Estimates, from a fitted model

Columns: ML-estimated heat of formation [eV/at.]; ML-estimated Debye temperature Θ_D [kelvins]; ML-estimated volume per atom [Å³]; ML-estimated melting point [kelvins]; ML-estimated bulk modulus K [GPa]
Mn2Si | -0.33 550 11.9 1500 153
Y3Rh2 | -0.73 210 23 1400 80
Cu8SnTe6 | -0.17 200 22 1100 53
Eu5Pd2 | -0.53 140 33 990 27.8
cubic Cl6HfK2 (Fm-3m) | -2.27 180 28 1000 15.8
CsBCl4 | -1.64 130 30 450 8.7
Rb2NaLaCl6 | -2.44 190 32 980 18.5
Al5Fe2 | -0.26 580 13.7 1400 125
CaAu3 | -0.53 180 19.4 1400 98
Pnma Se2Ga | -0.60 200 26 1100 28.8
KScBr4 | -1.99 150 33 820 14.0
Te4Pd | -0.18 180 27 850 48.6
cubic Co8.68Mn0.32S8 (Fm-3m) | -0.52 420 14.3 1500 117
Ge6Br4O2 | -0.74 180 25 640 17.3
Sr4Al5 | -0.26 300 29 1100 38.0
Rb2NaNdF6 | -3.56 280 17.9 1300 37.9